Machine-learning estimates, not calculations

With estimated r2SCAN+rVV10, we obtain for Fm-3m PtIn2(111) on Pm-3m NdCd(100) a W_sep of 2.49 J/m^2.

Calculations on an orthorhombic RuB2(001)/rhombohedral Ga2O3(01-12) junction with estimated r2SCAN+rVV10 (remark: this method failed a lab check: work of separation) yield a W_sep of 1.73 J/m^2.

Calculations on a cubic PdCu3(100)/rhombohedral LaAlO3(01-12) junction with estimated r2SCAN+rVV10 (remark: this method failed a lab check: work of separation) yield a W_sep of 1.36 J/m^2.

Calculations on a fcc Cu(110)/orthorhombic ThSe2(100) junction with estimated r2SCAN+rVV10 (remark: this method failed a lab check: work of separation) yield a W_sep of 1.03 J/m^2.

With estimated r2SCAN+rVV10, we obtain for a cubic ScAl3(110)/rhombohedral BaGeF6(11-20) junction (remark: this method failed a lab check: work of separation) a W_sep of 0.59 J/m^2.

With estimated r2SCAN+rVV10, we obtain for a hexagonal ZrB2(10-11)/hexagonal WS2(0001) junction (remark: this method failed a lab check: work of separation) a W_sep of 0.65 J/m^2.

With estimated r2SCAN+rVV10, we obtain for a hexagonal Nb2AlC(0001)/fcc Al(111) junction a W_sep of 3.87 J/m^2.

With estimated r2SCAN+rVV10, we obtain for Pnma Pt2Ge3(100) on P4/mmm PdHg(110) a W_sep of 2.14 J/m^2.

With estimated r2SCAN+rVV10, we obtain for a monoclinic LuNbO4(010)/cubic Si(111) junction a W_sep of 1.17 J/m^2.

With estimated r2SCAN+rVV10, we obtain for Fm-3m LiCl(100) on C2/c Ba2ZnO3(001) a W_sep of 0.64 J/m^2.

Calculations on a β-Mo2N(001)/cubic GaSb(100) junction with estimated r2SCAN+rVV10 (remark: this method failed a lab check: work of separation) yield a W_sep of 2.19 J/m^2.

With estimated r2SCAN+rVV10, we obtain for a cubic LuRh2(111)/monoclinic MnPS3(001) junction (remark: this method failed a lab check: work of separation) a W_sep of 1.75 J/m^2.

Calculations on a cubic LiCl(100)/tetragonal LaCuOS(001) junction with estimated r2SCAN+rVV10 yield a W_sep of 0.53 J/m^2.

Calculations on a cubic GeTe(100)/zinc-blende ZnTe(100) junction with estimated r2SCAN+rVV10 yield a W_sep of 0.62 J/m^2.

With estimated r2SCAN+rVV10, we obtain for Im-3m V(111) on Cmcm CrB(010) a W_sep of 5.59 J/m^2.

With estimated r2SCAN+rVV10, we obtain for Ta(110) on SrO(110) (rock salt structure) (remark: this method failed a lab check: a work of adhesion's change between two substrates) a W_sep of 2.26 J/m^2.

Calculations on a cubic LaRh2(111)/trigonal Tm2O2S(0001) junction with estimated r2SCAN+rVV10 (remark: this method failed a lab check: work of separation) yield a W_sep of 1.58 J/m^2.

With estimated r2SCAN+rVV10, we obtain for Pnma SrRuO3(010) on C2/c NdB3O6(10-1) (remark: this method failed a lab check: work of separation) a W_sep of 1.32 J/m^2.

With estimated r2SCAN+rVV10, we obtain for an orthorhombic YSi(001)/B2 TiRe(110) junction a W_sep of 3.18 J/m^2.

Calculations on I41/amd Sn(110) on Pm-3m SmRh(111) with estimated r2SCAN+rVV10 yield a W_sep of 2.82 J/m^2.

Calculations on a fcc Al(110)/wurtz-stannite Cu2MgSiS4(010) junction with estimated r2SCAN+rVV10 (remark: this method failed a lab check: work of separation) yield a W_sep of 0.79 J/m^2.

Calculations on a rock-salt LiI(111)/cubic SrS(100) junction with estimated r2SCAN+rVV10 yield a W_sep of 0.52 J/m^2.

With estimated r2SCAN+rVV10, we obtain for Cmcm VB(010) on Fm-3m Au(111) a W_sep of 3.56 J/m^2.

Calculations on a monoclinic BaBiO3(111)/cubic TbNiSb(110) junction with estimated r2SCAN+rVV10 yield a W_sep of 2.95 J/m^2.

Calculations on a β′-TaRu(111)/δ-NbN(100) junction with estimated r2SCAN+rVV10 yield a W_sep of 3.18 J/m^2.

With estimated r2SCAN+rVV10, we obtain for a fcc Cu(100)/tetragonal NbPd3(101) junction a W_sep of 3.49 J/m^2.

Calculations on Pm-3m PrCd(100) on P4mm BaTiO3(100) with estimated r2SCAN+rVV10 (remark: this method failed a lab check: work of separation) yield a W_sep of 2.83 J/m^2.

Calculations on an orthorhombic CoGe2(201)/tetragonal Ta2B(101) junction with estimated r2SCAN+rVV10 yield a W_sep of 3.93 J/m^2.

With estimated r2SCAN+rVV10, we obtain for an orthorhombic Rb2Se3(110)/trigonal Nd2O2Se(0001) junction a W_sep of 0.62 J/m^2.

Calculations on Pnma HfSi(001) on P-3m1 La2O3(0001) with estimated r2SCAN+rVV10 (remark: this method failed a lab check: work of separation) yield a W_sep of 1.74 J/m^2.

With estimated r2SCAN+rVV10, we obtain for a NiAs-type RhTe(10-11)/tetragonal Ti4O5(101) junction a W_sep of 3.31 J/m^2.

With estimated r2SCAN+rVV10, we obtain for an orthorhombic TiSi(001)/hexagonal Si3N4(0001) junction (remark: this method failed a lab check: work of separation) a W_sep of 2.87 J/m^2.